Estimated by a model fitted to DFT

[ML-r²SCAN+rVV10] P-3m1 Ni2In3(10-10) on P-3c1 Mg4Ta2O9(0001) (remark: this method failed a lab check: work of separation): work of separation W_sep = 1.1 J m⁻²